Estimated by a model fitted to DFT

ML-estimated r2SCAN+rVV10 run on Mo(110) on Ga2O3(11−20) (corundum structure) (remark: this method failed a lab check: a work of adhesion's change between two substrates) finished: interfacial cleavage energy = 2.79 J/m^2
ML-estimated r2SCAN+rVV10 run on R-3m SmSI(0001) on P4/nmm NdOCl(001) finished: work of separation (WoS) = 0.22 J/m^2
ML-estimated r2SCAN+rVV10 run on Ag(111) on CaF2(110) (fluorite structure) (remark: this method failed a lab check: a work of adhesion's change between two substrates) finished: interfacial cleavage energy = 0.48 J/m^2
ML-estimated r2SCAN+rVV10 run on I4/mcm Fe2B(101) on Im-3m Nb(110) finished: work of separation (WoS) = 4.62 J/m^2
ML-estimated r2SCAN+rVV10 run on Pt(100) [Fm-3m]/PtTe(0001) [R-3m] finished: work of separation (WoS) = 2.32 J/m^2
ML-estimated r2SCAN+rVV10 run on CdS(110) [F-43m]/LaP(100) [Fm-3m] finished: work of separation (WoS) = 0.7 J/m^2
ML-estimated r2SCAN+rVV10 run on Pm-3m HoTl(111) on Pnnm OsP2(010) (remark: this method failed a lab check: work of separation) finished: work of separation (WoS) = 2.63 J/m^2
ML-estimated r2SCAN+rVV10 run on TiSb2(110) [I4/mcm]/TiO2(100) [P42/mnm] (remark: this method failed a lab check: work of separation) finished: work of separation (WoS) = 1.7 J/m^2
ML-estimated r2SCAN+rVV10 run on Co(0001)/NiSi(210) interface (remark: this method has passed no lab check, and failed one on pairs that react) finished: interfacial cleavage energy = 3.54 J/m^2
ML-estimated r2SCAN+rVV10 run on Sr4As2O(101) [I4/mmm]/MgTiO3(0001) [R-3] finished: work of separation (WoS) = 1.52 J/m^2
ML-estimated r2SCAN+rVV10 run on Pm-3m PdCu3(100) on I4/mcm Fe2B(001) finished: work of separation (WoS) = 4.51 J/m^2
ML-estimated r2SCAN+rVV10 run on R-3 Mo3Te4(01-12) on P-62m TaN(10-10) finished: work of separation (WoS) = 1.71 J/m^2
ML-estimated r2SCAN+rVV10 run on Fm-3m Fe3Si(110) on Cmcm AgCuS(010) (remark: this method failed a lab check: work of separation) finished: work of separation (WoS) = 2.03 J/m^2
ML-estimated r2SCAN+rVV10 run on ScPt3(110) [Pm-3m]/MoN(10-10) [P63mc] finished: work of separation (WoS) = 3.58 J/m^2
ML-estimated r2SCAN+rVV10 run on Cu2ZnGeTe4(001) [I-4]/PrOI(001) [P4/nmm] finished: work of separation (WoS) = 0.26 J/m^2
ML-estimated r2SCAN+rVV10 run on KBr(110) [Fm-3m]/OsAl2(001) [I4/mmm] finished: work of separation (WoS) = 0.41 J/m^2
ML-estimated r2SCAN+rVV10 run on Pd2Si(10-10) [P-62m]/CaCrO4(110) [I41/amd] (remark: this method failed a lab check: work of separation) finished: work of separation (WoS) = 1.01 J/m^2
ML-estimated r2SCAN+rVV10 run on AgMg(110) on BN(0001) (layered boron nitride structure) (remark: this method failed its lab check) finished: interfacial cleavage energy = 0.3 J/m^2
ML-estimated r2SCAN+rVV10 run on Pm-3m Ti3AlN(110) on R-3m LaCuO2(01-12) (remark: this method failed a lab check: work of separation) finished: work of separation (WoS) = 2.53 J/m^2
ML-estimated r2SCAN+rVV10 run on CaSb2O6(10-12) [P-31m]/MgTi2O5(110) [Cmcm] finished: work of separation (WoS) = 1.41 J/m^2
ML-estimated r2SCAN+rVV10 run on Hf(0001) [P63/mmc]/MnIr(110) [P4/mmm] finished: work of separation (WoS) = 4.91 J/m^2
ML-estimated r2SCAN+rVV10 run on Im-3m W(111) on Fm-3m ScB12(111) finished: work of separation (WoS) = 5.61 J/m^2
ML-estimated r2SCAN+rVV10 run on Fd-3m Ti2C(100) on I4/mcm CuAl2(211) finished: work of separation (WoS) = 2.95 J/m^2
ML-estimated r2SCAN+rVV10 run on Ti2AlN(0001) [P63/mmc]/NiTe2(0001) [P-3m1] finished: work of separation (WoS) = 2.99 J/m^2
ML-estimated r2SCAN+rVV10 run on Nb(110) [Im-3m]/TaO2(110) [P42/mnm] finished: work of separation (WoS) = 2.77 J/m^2
ML-estimated r2SCAN+rVV10 run on ScGe2(010) [Cmcm]/RbN3(001) [I4/mcm] (remark: this method failed a lab check: work of separation) finished: work of separation (WoS) = 0.91 J/m^2
ML-estimated r2SCAN+rVV10 run on HfB2(10-11) [P6/mmm]/RuO2(100) [P42/mnm] finished: work of separation (WoS) = 3.9 J/m^2
ML-estimated r2SCAN+rVV10 run on LaCuO2(01-12) [R-3m]/TbPO4(110) [I41/amd] finished: work of separation (WoS) = 0.88 J/m^2
ML-estimated r2SCAN+rVV10 run on CaAgAs(10-10) [P-62m]/PrOBr(001) [P4/nmm] finished: work of separation (WoS) = 0.46 J/m^2
ML-estimated r2SCAN+rVV10 run on ZrAl3(101) [I4/mmm]/RbO(011) [Immm] (remark: this method failed a lab check: work of separation) finished: work of separation (WoS) = 0.41 J/m^2
ML-estimated r2SCAN+rVV10 run on NbAs2(001) [C2/m]/FeSe2(010) [Pnnm] (remark: this method failed a lab check: work of separation) finished: work of separation (WoS) = 2.17 J/m^2
ML-estimated r2SCAN+rVV10 run on LuIr2(100) [Fd-3m]/Ti5Si3(10-10) [P63/mcm] finished: work of separation (WoS) = 4.53 J/m^2